| compound | functional | remark | Young's modulus [GPa] |
|---|---|---|---|
| amorphous silicon bismuth niobium oxynitride (Si$_{0.71}$Bi$_{0.22}$Nb$_{0.07}$O$_{1.003}$N$_{0.615}$) | ML-r2SCAN+rVV10 | a learned potential made the glass | 104 |
| amorphous Sr77La23 oxide | ML-r2SCAN+rVV10 | a learned potential made the glass | 54 |
| amorphous N46Zr44Ta10 oxide | ML-r2SCAN+rVV10 | a learned potential made the glass | 77 |
| amorphous Mo76W17Ta7 oxide | ML-r2SCAN+rVV10 | a learned potential made the glass | 40.8 |
| amorphous Ga28As11Se61 | ML-r2SCAN+rVV10 | a learned potential made the glass | 27.1 |
| amorphous Se$_{0.52}$Sr$_{0.26}$Te$_{0.22}$ | ML-r2SCAN+rVV10 | a learned potential made the glass | 25.5 |
| amorphous Ta78Al22 oxide | ML-r2SCAN+rVV10 | a learned potential made the glass | 94 |
| amorphous Sn69Zn22Mg9 oxide | ML-r2SCAN+rVV10 | a learned potential made the glass | 124 |
| amorphous Si90B10 oxynitride with 28% N | ML-r2SCAN+rVV10 | a learned potential made the glass | 102 |
| amorphous boron-hydrogen (85 at.% B and 15 at.% H, 3.221 g/cm3) | ML-r2SCAN+rVV10 | a learned potential made the glass | 636 |
| amorphous Nb$_{0.57}$Si$_{0.43}$ | ML-DFT (r2SCAN) | a learned potential made the glass; the modulus is about 15% above a fully relaxed glass's | 188 |
| amorphous Te54Co46 | ML-DFT (r2SCAN) | a learned potential made the glass; the modulus is about 15% above a fully relaxed glass's | 38.2 |
| amorphous Te$_{0.52}$Zn$_{0.48}$O$_{1.52}$ | ML-r2SCAN+rVV10 | a learned potential made the glass | 52.8 |
| amorphous B74Si26 oxide | ML-r2SCAN+rVV10 | a learned potential made the glass | 31.7 |
| amorphous Al69Si18P13 oxide | ML-r2SCAN+rVV10 | a learned potential made the glass | 112 |
| amorphous Si$_{0.38}$Nb$_{0.34}$Sn$_{0.28}$O$_{2.17}$ | ML-r2SCAN+rVV10 | a learned potential made the glass | 70 |
| amorphous Sn$_{0.62}$Si$_{0.23}$Te$_{0.08}$Zn$_{0.07}$O$_{1.93}$ | ML-r2SCAN+rVV10 | a learned potential made the glass | 96 |
| Co$_{0.47}$P$_{0.22}$Fe$_{0.2}$B$_{0.11}$ glass | ML-DFT (r2SCAN) | a learned potential made the glass; the modulus is about 15% above a fully relaxed glass's | 171 |
| amorphous Ge49Si22S25Te4 | ML-r2SCAN+rVV10 | a learned potential made the glass | 63 |
| amorphous La96Zr4 oxide | ML-r2SCAN+rVV10 | a learned potential made the glass | 77 |
| amorphous In$_{0.47}$Zn$_{0.25}$Ga$_{0.22}$Te$_{0.06}$O$_{1.41}$ | ML-r2SCAN+rVV10 | a learned potential made the glass | 101 |
| amorphous silicon yttrium aluminum magnesium oxynitride (Si$_{0.56}$Y$_{0.26}$Al$_{0.11}$Mg$_{0.07}$O$_{1.269}$N$_{0.317}$) | ML-r2SCAN+rVV10 | a learned potential made the glass | 113 |
| amorphous Se-Te (30 at.% Te, balance Se) | ML-r2SCAN+rVV10 | a learned potential made the glass | 14.7 |
| Cu$_{0.74}$Fe$_{0.13}$B$_{0.13}$ glass | ML-DFT (r2SCAN) | a learned potential made the glass; the modulus is about 15% above a fully relaxed glass's | 99 |
| amorphous Ga$_{0.46}$Zn$_{0.45}$Hf$_{0.09}$O$_{1.32}$ | ML-r2SCAN+rVV10 | a learned potential made the glass | 104 |
| amorphous Ge$_{0.81}$In$_{0.19}$O$_{1.91}$ | ML-r2SCAN+rVV10 | a learned potential made the glass | 58 |
| amorphous Si49Y27Mg15B9 oxynitride with 13% N | ML-r2SCAN+rVV10 | a learned potential made the glass | 99 |
| amorphous Ge$_{0.69}$Si$_{0.19}$Se$_{0.12}$ | ML-r2SCAN+rVV10 | a learned potential made the glass | 80 |
| amorphous Sr41La32Zr27 oxide | ML-r2SCAN+rVV10 | a learned potential made the glass | 74 |
| amorphous Se$_{0.57}$S$_{0.28}$Ge$_{0.09}$Si$_{0.06}$ | ML-r2SCAN+rVV10 | a learned potential made the glass | 11.3 |
| amorphous silicon boron oxynitride (Si$_{0.58}$B$_{0.42}$O$_{0.804}$N$_{0.658}$) | ML-r2SCAN+rVV10 | a learned potential made the glass | 107 |
| amorphous Zr63Al23Si10C4 oxide | ML-r2SCAN+rVV10 | a learned potential made the glass | 130 |